Estimated by a model fitted to DFT

ML-predicted HSE06 gives interstitial Mn beside Zn substituting for Si in silicon a complex binding energy for total charge 0 of 2.01 eV.
ML-estimated HSE06 predicts that the nearest-neighbour configuration of O on the Ge sublattice and one Be atom in place of a host Ge atom in rutile GeO2 has an energy released by the reaction Be_Ge(-1) + O_Ge(+1) → Be_Ge–O_Ge(0) of 2.07 eV.
ML-estimated HSE06 gives a complex of O substituting for Se and a Sc atom occupying a W site in bulk 2H-WSe2 a binding energy of the 0 complex of 0.74 eV.
ML-HSE06 predicts that selenium substituting for nitrogen beside hafnium in place of one gallium atom in wurtzite GaN (P63mc) has a binding energy in the neutral charge state of -0.72 eV.
surrogate HSE06 predicts that the Mn_Al-Re_Al complex in 2H-AlN has a binding energy when E_F lies at the valence band's top of -1.92 eV.
estimated HSE06 predicts that Cl on O's site next to interstitial F in rutile SnO2 has a binding energy (positive if they attract) (Fermi level at mid-gap) of 0.82 eV.
surrogate HSE06 gives the V_Si-Na_i complex in β-Si3N4 (P63/m) a pair binding energy at total charge -2 of 3.97 eV.
surrogate HSE06 predicts that the nearest-neighbour configuration of the P_O substitutional defect and K at an interstitial site in α-quartz SiO2 has an equilibrium binding energy at the conduction band's bottom of 0.2 eV.
ML-HSE06 predicts that substitutional Mg on the Zn site and Cd occupying one Zn site side by side in crystalline InGaZnO4, with Ga and Zn ordered in rows has a binding energy in the neutral charge state of 0.04 eV.
ML-estimated HSE06 predicts that Li substituting for Hf paired with a Mn atom at an interstitial site in monoclinic HfO2 (P21/c) has a pair binding energy for a Fermi level at the conduction band's bottom of -0.16 eV.
ML-estimated HSE06 predicts that a Ta atom occupying a Ga site next to a missing As atom in zinc-blende GaAs has a defect-pair binding energy for Ta_Ga(0) + v_As(-1) → Ta_Ga–v_As(-1) of 1.12 eV.
ML-predicted HSE06 gives the N_O substitutional defect with substitutional As on the O site as its nearest neighbour in theta-Al2O3 a binding energy (positive if they attract) (As_O(0) + N_O(0) → As_O–N_O(0)) of 1.8 eV.
ML-predicted HSE06 predicts that F on O's site next to interstitial Mn in HfZrO4 (Pc) (an ordered alloy) has an energy lowering upon pairing, F_O(-1) + Mn_i(-2) → F_O–Mn_i(-3) of 0.69 eV.
surrogate HSE06 gives Be on La's site next to Ga on La's site in rhombohedral LaAlO3 (R-3c) a fixed-charge binding energy (q = 0) of 0.46 eV.
estimated HSE06 predicts that Mg on Ga's site next to Sn on In's site in CuAu-I ordered InGaAs2 (P-4m2) (an ordered alloy) has a binding energy at E_F = the valence band's top of 0.28 eV.
surrogate HSE06 predicts that Te on Si's site next to interstitial Ni in 3C-SiC (F-43m) has a pair binding energy (Te_Si(+2) + Ni_i(0) → Te_Si–Ni_i(+2)) of 0.04 eV.
surrogate HSE06 gives a nearest-neighbor pair of a Mn_i interstitial and Mg at a Ti site in tetragonal SrTiO3 a binding energy (positive if they attract) (Fermi level at mid-gap) of 0.49 eV.
estimated HSE06 gives a complex of a K_Hf substitution and Nb in place of one Si atom in hafnon (HfSiO4) a complex binding energy, K_Hf(0) + Nb_Si(+1) → K_Hf–Nb_Si(+1) of 0.45 eV.
estimated HSE06 gives B on the Zr sublattice and In at a site normally held by Zr on neighbouring sites in baddeleyite (ZrO2) a charge-conserving binding energy for B_Zr(-1) + In_Zr(-1) → B_Zr–In_Zr(-2) of 0.12 eV.
ML-estimated HSE06 gives the complex formed by vanadium at an interstitial site and oxygen at an interstitial site in zinc-blende CdTe an Eb (positive if bound) for Fermi level at the valence band maximum of 0.24 eV.
ML-HSE06 gives a complex of Mg occupying one B site and the B monovacancy at nearest-neighbour separation in bulk hexagonal BN an energy gain upon Mg_B(0) + v_B(0) → Mg_B–v_B(0) of 3.91 eV.
ML-predicted HSE06 predicts that the first-neighbour pair formed by the Cl_i defect and a single Ti interstitial in anatase (TiO2) has a fixed-charge binding energy for Cl_i(-1) + Ti_i(+3) → Cl_i–Ti_i(+2) of 0.52 eV.
ML-estimated HSE06 gives a nearest-neighbor pair of interstitial Mn and interstitial Li in zinc-blende GaSb a binding energy of the neutral pair of 0.26 eV.
ML-predicted HSE06 predicts that a complex of substitutional In on the Ga sublattice and P at an O site in β-Ga2O3 has a binding energy when E_F lies at mid-gap of -0.05 eV.